Estimates from a network trained on simulations for real and hypothetical materials:

Crystal, Functional, Remark, Reversible work of separation per unit interface area [J m⁻²]
double-layer AlPdS4, ML-r2SCAN+rVV10, this method failed a lab check, 0.386